Estimates from a network trained on simulations (not first-principles results)

We ran ML-r2SCAN shifted to the HSE06 gap on CNSOF₅ in P1̄, No. 2 and found that its refractive index n (λ → ∞) is 1.496. We ran ML-r2SCAN shifted to the HSE06 gap on CuMgPtO₄ in Imma, No. 74 and found that its refractive index n (λ → ∞) is 2.20. When NaYHf₂N₄ in Cmcm, No. 63 is calculated with ML-r2SCAN shifted to the HSE06 gap, the refractive index n (λ → ∞) is 2.71. We ran ML-r2SCAN shifted to the HSE06 gap on Ba3CaAl8O16 in P-31m and found that its refractive index n (λ → ∞) is 1.68. When ScSeI in Pmmn, No. 59 is calculated with ML-r2SCAN+rVV10 shifted to the HSE06 gap, the refractive index n (λ → ∞) is 2.48. When C₁₈H₁₂P₂NiO₄ in C2/m, No. 12 is calculated with ML-r2SCAN+rVV10 shifted to the HSE06 gap, the refractive index n (λ → ∞) is 1.82. When RbFe(NpO3)(NpO4) in R-3m is calculated with ML-r2SCAN+U shifted to the HSE06 gap, the refractive index n (λ → ∞) is 2.21. When Na₂CeBiO₄ in P2/m, No. 10 is calculated with ML-r2SCAN+rVV10 shifted to the HSE06 gap, the refractive index n (λ → ∞) is 2.03. We ran ML-r2SCAN+U shifted to the HSE06 gap on GaPGe₂Se₈ in I4̄m2, No. 119 and found that its refractive index n (λ → ∞) is 2.61. When C₁₃H₁₀As₂O₆W in P1̄, No. 2 is calculated with ML-r2SCAN+rVV10 shifted to the HSE06 gap, the refractive index n (λ → ∞) is 1.97. When Al₃Se₃I in Pnma, No. 62 is calculated with ML-r2SCAN+rVV10 shifted to the HSE06 gap, the refractive index n (λ → ∞) is 2.32. We ran ML-r2SCAN shifted to the HSE06 gap on Be₁₅VS₁₆ in R3m, No. 160 and found that its refractive index n (λ → ∞) is 2.19. When C₁₁H₁₂Br₃Zr₂O₂PS in P1̄, No. 2 is calculated with ML-r2SCAN+rVV10 shifted to the HSE06 gap, the refractive index n (λ → ∞) is 1.91. When SrBr₂F₈ in I4̄, No. 82 is calculated with ML-r2SCAN shifted to the HSE06 gap, the refractive index n (λ → ∞) is 1.64. We ran ML-r2SCAN+rVV10 shifted to the HSE06 gap on Ca₂RbScBi₂ in Ibam, No. 72 and found that its refractive index n (λ → ∞) is 3.15. When NaLi₃Ti₂O₆ in C2/m, No. 12 is calculated with ML-r2SCAN shifted to the HSE06 gap, the refractive index n (λ → ∞) is 2.01.